Estimated by a model fitted to DFT

formula; space group; case; theory; migration barrier [eV]
zincblende InP; -; migration of the Ga interstitial, q = -1; surrogate r2SCAN meta-GGA; 1.04
GaAs; F-43m; Na migration by the vacancy mechanism, zinc-blende, on Ga's site, paired with a vacancy of Ga, charge -5; estimated r2SCAN meta-GGA; 2.15
4H-SiC; -; C-vacancy-assisted migration of C-site Fe, q = +3; ML-estimated r2SCAN meta-GGA; 5.34
zincblende GaP; -; migration of the S interstitial, q = +1; surrogate r2SCAN meta-GGA; 1.27